Approximate values from a learned model for real and hypothetical materials (not calculations):

We ran ML-DFT-r2SCAN on P and As on each other's sites in As4P7 (space group C2/c) (charge: 0) and found that its ΔE for site exchange of a nearby atom pair is 0.15 eV.